{"compound": "NaMn2NpCl8", "space_group": "P-1", "method": "ML-r2SCAN+rVV10", "mean electron mass [electron masses]": 16.3}
{"compound": "Mg₇Pd₃O₁₀", "space_group": "Pmmn", "method": "ML-r2SCAN, without spin-orbit coupling, over all directions", "mean electron mass [electron masses]": 0.81}
{"compound": "Eu₂I₃At", "space_group": "P4₂/n", "method": "ML-r2SCAN+rVV10", "mean electron mass [electron masses]": 0.67}
{"compound": "Ga₈H₈Ba₂F₄", "space_group": "P2₁/c", "method": "ML-r2SCAN+rVV10", "mean electron mass [electron masses]": 0.52}
{"compound": "Ti₂O(PO₄)₂", "space_group": "C2/m", "method": "ML-r2SCAN", "mean electron mass [electron masses]": 6.4}
{"compound": "C₁₂H₁₃RbGe₃RuSi", "space_group": "P1̄", "method": "ML-r2SCAN+rVV10", "mean electron mass [electron masses]": 2.14}
{"compound": "Fe₄Nb₁₈O₅₁", "space_group": "C2/m", "method": "ML-r2SCAN", "mean electron mass [electron masses]": 2.66}
{"compound": "Rb₃NaAl₂Ge₆", "space_group": "P2₁/c", "method": "ML-r2SCAN", "mean electron mass [electron masses]": 0.51}
{"compound": "Ca₆Mn₂CoAs₆", "space_group": "Cmc2₁", "method": "ML-r2SCAN+rVV10", "mean electron mass [electron masses]": 3.0}
{"compound": "barium oxide chloride", "space_group": "P4₂/nmc", "method": "ML-r2SCAN", "mean electron mass [electron masses]": 0.57}
{"compound": "Ca6Ir5O15", "space_group": "R32", "method": "ML-r2SCAN", "mean electron mass [electron masses]": 15.3}
{"compound": "SrSi₂O₅", "space_group": "Pnma", "method": "ML-r2SCAN+rVV10", "mean electron mass [electron masses]": 0.47}